All values below are estimates from a machine-learned model of what the named method would give, not calculations or measurements. Some random noise has been added.

ML-predicted HSE06 hybrid DFT predicts the binding energy (positive if they attract) (between neutral defects) for Fe_{Ge}–N_{Ge} in germanium (Ge) to be about 1.6 eV.
The ML-predicted HSE06 hybrid DFT prediction for the E$_{bind}$ (neutral defects, positive = bound) of a substitutional As atom paired with Zn at an interstitial site in elemental silicon-I is 0.3 eV.
For Ga on Si's site next to Sr on Ge's site in zinc-blende SiGe (F-43m, an ordered alloy), the binding energy for neutral defects (isolated defects minus complex) at the ML-predicted HSE06 hybrid DFT level of theory is 0.9 eV.
The table lists the ML-predicted HSE06 hybrid DFT E_bind (neutral defects, energy released on pairing) for a pair made of a substitutional As impurity and an Ag interstitial (As(Si)–Ag(i)) in Si-I as about 0.0 eV.
The ML-predicted HSE06 hybrid DFT prediction for the pairing energy (neutral pair from neutral constituents, positive if bound) of the nickel-sulfur pair (Ni_Ge–S_i) in zinc-blende GeSi (modeled as an ordered alloy) is about 1.21 eV.
The ML-predicted HSE06 hybrid DFT functional places the interstitial binding energy (relative to the existing neutral cluster and a distant neutral interstitial, positive if bound) for the complex formed when the Cl_i defect joins a complex of one vacancy and one Zn on adjoining lattice sites in Ge at about 3.1 eV.
Our ML-predicted HSE06 hybrid DFT estimate of the trap binding energy (last interstitial only, all species neutral, positive if trapped) for a vacant site bordered by one P in substitutional positions in α-germanium after capturing a single zinc interstitial is about 5.1 eV.
Our ML-predicted HSE06 hybrid DFT estimate of the binding energy (neutral pair from neutral constituents, positive means attraction) for the (O_Si–W_Ge) defect complex in zinc-blende SiGe (ordered alloy phase) is about 2.6 eV.
The ML-predicted HSE06 hybrid DFT result for the total binding energy (energy released on assembling the neutral cluster from isolated neutral defects) of a dopant-vacancy complex of composition Zn3BeV in diamond-cubic Ge is 3.4 eV.
With exchange and correlation described by ML-predicted HSE06 hybrid DFT, the Eb (neutral defects, energy cost of separating the pair) for Ca on the Ge site complexed with Cr on the Ge site in zinc-blende SiGe (F-43m, #216, ordered arrangement of the alloy atoms) is about 0.75 eV.
The ML-predicted HSE06 hybrid DFT trapping energy (energy released when the neutral cluster binds one more neutral interstitial) for an interstitial niobium atom held at a monovacancy with one P substituted in its first shell in Si is 2.9 eV.
Question: For interstitial Cu next to interstitial Fe in zinc-blende SiGe (F-43m, an ordered alloy), what is the binding energy (positive if they attract) (between neutral defects) in ML-predicted HSE06 hybrid DFT? Answer: 0.27 eV.
